# Surrogate-model predictions for possibly hypothetical materials

At the ML-r²SCAN+U and HSE06 level, Ca2GeCoO5 [Ima2, No. 46] shows an ε_∞ of 3.5.

According to ML-DFT-HSE06, ZnSnAsP [Cc, No. 9] has an ε_∞ of 11.

According to ML-r²SCAN and r²SCAN+rVV10, TiSnS4 [P-3m1, No. 164] has an ε_∞ of 10.

At the ML-DFT-HSE06 level, K3CrF6 [Fm-3m, No. 225] shows an ε_∞ of 2.0.